crystal	space group	case	method	remark	result
As3 Sn1 Te4 Y8	R-3m	-	ML-r2SCAN+rVV10	-	plasma energy 3.67 eV
a-AlSiTiON (20.4 at.% Al, 15.6 at.% Si, 4 at.% Ti, 40.8 at.% O and 19.2 at.% N)	-	-	ML-r²SCAN	a learned potential made the glass	formation energy E_f -2.38 eV/atom
two-layer Mn3Te4	-	-	ML-r2SCAN+rVV10	this method failed a lab check	separation work 0.505 J m-2
a-InAlON (23.7 at.% In, 17.2 at.% Al, 54.3 at.% O and 4.7 at.% N)	-	-	ML-r2SCAN with HSE06's shift	a learned potential made the glass; this method failed a lab check	predicted E_g (Tauc) 2.71 eV
Be4 Ge1 Mg11 Te16	P1	-	ML-HSEsol	-	predicted E_g 2.04 eV
Ta-Ge-Zr amorphous alloy (22 at.% Ge and 16 at.% Zr, balance Ta)	-	-	ML-r²SCAN	a learned potential made the glass; the modulus is about 15% above a fully relaxed glass's	E-modulus 145 GPa
Ca1 Ga6 O17 Zn7	Cc	temperature: 300	ML-r²SCAN	-	mean κ_lat at 300 K with no phonon–isotope scattering (r2SCAN phonon BTE) 9.4 W/m-K
Gd2 La1 O10 Si2 Y1	P-1	-	ML-HSE06	-	predicted E_g 6.44 eV
As16 B2 Be7 Si7	P-4	Ag interstitial	an ML model of the study of a defect (r2SCAN, against HSE06's band edges)	further charges may be stable	formation energy of the defect with the Fermi level at mid-gap, under growth conditions that favour it 2.97 eV
Nb2 O5	Pbam	-	ML-r²SCAN	-	low-frequency dielectric constant 34.5
Sb4 Se5	P2_1/m	(111) surface plane	ML-r2SCAN+rVV10	-	VBM depth below vacuum 5.03 eV
amorphous Ca0.7Si0.3O1.3 gate dielectric on monolayer WS2	-	-	ML-r2SCAN with hybrid band edges	a learned potential made the glass; this method failed a lab check	conduction band offset (insulator relative to the semiconductor) 3.19 eV
C1 Mn9 Si3 Ti8	P4/mmm	-	ML-r²SCAN	-	shear modulus of elasticity 95 GPa
Cr4Cd3Re2	R3m	-	ML-r²SCAN	-	resistivity ρ at 300 K 51 μΩ-cm
B2 Dy2 O9 Pd1 Sr1	R-3	at a temperature of 300 K	ML-r²SCAN	-	isotopically pure lattice thermal conductivity 4.0 W/m-K
LuS(100)/ScAl3N4(010) [wurtzite (11-20)] interface	-	-	ML-r2SCAN+rVV10 with HSE06 band edges	this method failed a lab check	n-type Schottky barrier height 1.55 eV
PdSn4/c-BN(001) Schottky junction	-	-	ML-r2SCAN with HSE06 band edges	this method failed a lab check	n-type Schottky barrier height 3.27 eV
chalcopyrite InGaSb2	-	neutral In vacancy defect, In-rich conditions	ML-r2SCAN+rVV10	-	formation energy 2.40 eV
O22 Rb2 Sr1 Ti10	Cm	(110) surface plane	ML-r²SCAN	-	surface energy σ 0.81 J m-2
CaMn2SnO6	Pbca	-	ML-r2SCAN+U and HSE06	-	low-frequency dielectric constant 14.5
a-P-Y-Ge-O (cation ratio P:Y:Ge = 78:17:5)	-	-	ML-r2SCAN+rVV10	a learned potential made the glass	E-modulus 56 GPa
Hg0.3125Zn0.6875S/GaAs0.4375P0.4375Sb0.125 interface on a (001) AlAs substrate	-	-	ML-HSE06 + SOC	this method failed a lab check	hole barrier from the first layer into the second layer -1.07 eV
Fe-Ni-B-P amorphous alloy (31 at.% Ni, 11 at.% B and 7 at.% P, balance Fe)	-	-	ML-r²SCAN	a learned potential made the glass	ΔE_f -0.05 eV/atom
Mn6Fe	C2/m	(001) surface	ML-RPBE	-	RPBE ΔE_ads(*H) -0.53 eV
NbCr2 on InAlAs2(001)	-	-	ML-r2SCAN with HSE06 band edges	this method failed a lab check	n-type Schottky barrier height 0.58 eV
BaSrBe4N4	I4/mcm	-	ML-HSE06	-	predicted E_g 2.56 eV
beta-CuSCN	P6_3mc	H interstitial	ML-DD-RSH-CAM	further charges may be stable	(0/1+) level relative to the valence band maximum 1.05 eV
Au1 Te1 Y2	Cmcm	-	ML-r²SCAN	-	E_f -1.25 eV/atom
Mg2HgF6	P-31m	(10-11) surface	ML-r²SCAN	-	VBM depth below vacuum 8.59 eV
P4 Ru1	P-1	P-site Si, Δμ at the growth limit of lowest defect ΔH_f	ML-r2SCAN with HSE06 band edges	further charges may be stable	formation energy with the Fermi level at midgap 0.57 eV
Bi1 Cu3 S4	I-42m	(211) surface plane	ML-r²SCAN	-	workfunction 5.25 eV
Ga1 Mg14 Mn1	Cmmm	-	ML-r²SCAN	-	compression modulus 42.4 GPa